Estimated by a model fitted to DFT

{"formula": "alpha-quartz SiO2", "sg": "P3221", "case": "Be_i defect with an extra K atom between lattice sites as its nearest neighbour", "xc": "ML-estimated HSE06", "reaction energy gain for Be_i(0) + K_i(-1) → Be_i–K_i(-1) [eV]": 0.64}
{"formula": "cubic BAs", "case": "nearest-neighbor pair of a Sc atom occupying a B site and B replacing an As atom", "xc": "ML-estimated HSE06", "remark": "shallow levels aren't counted", "transition level above valence band (-1/-2) [eV]": 1.12}
{"formula": "m-HfO2", "case": "Mg on Hf's site next to interstitial Mn", "xc": "surrogate HSE06", "binding energy (positive if they attract) (between neutral defects) [eV]": 5.5}
{"formula": "wurtzite AlN", "case": "one Hf atom in place of a host Al atom and the Te-on-N substitution side by side", "xc": "ML-predicted HSE06", "complex binding energy, Hf_Al(+1) + Te_N(+1) → Hf_Al–Te_N(+2) [eV]": -0.45}